- P42/mnm FeGa3(111) on I-42d AgInTe2(001): ML-r2SCAN+rVV10 (remark: this method failed a lab check) work of separation 1.49 J/m^2
- P63/mmc Be(0001) on Pmc21 InGaN2(010) [wurtzite (10-10)]: ML-r2SCAN+rVV10 (remark: this method failed a lab check) work of separation 2.38 J/m^2
- CaLa2S4 in P2/m, at 300 K: ML-r2SCAN+rVV10 isotopically pure κph 4.0 W/mK
- CdTe in P6_3mc, chromium dopant on a cadmium site (Cr(Cd)): ML-r2SCAN+rVV10 with HSE06 band edges (remark: further charges may be stable) charge-state transition level (0/+1) referenced to the VBM 0.27 eV